| formula | space group | system | method | remark | result |
|---|---|---|---|---|---|
| Al₀.₈₁₂₅Ga₀.₁₈₇₅As/Al₀.₀₆₂₅Ga₀.₉₃₇₅As₀.₆₈₇₅P₀.₃₁₂₅ heterojunction, coherently strained to (001)-oriented GaAs | - | - | ML-HSE06 + SOC | this method failed a lab check | CBO (Al₀.₀₆₂₅Ga₀.₉₃₇₅As₀.₆₈₇₅P₀.₃₁₂₅ − Al₀.₈₁₂₅Ga₀.₁₈₇₅As) 0.01 eV |
| Pd16SiBi7 | I4/mmm | - | ML-DFT (r2SCAN) | - | ΔH_f -0.26 eV atom⁻¹ |
| HfO2 | P42/mnm | Ca on Hf's site | ML-PBE0 | further charges may be stable | acceptor level (0/1-) above E_v 0.80 eV |
| film of Sb₃Hf on a-Al₂O₃, with 2 O/nm² at the interface | - | - | ML-DFT (r2SCAN) | a learned potential made the glass; this method failed a lab check | effective gate work function φ_m,eff 4.46 eV |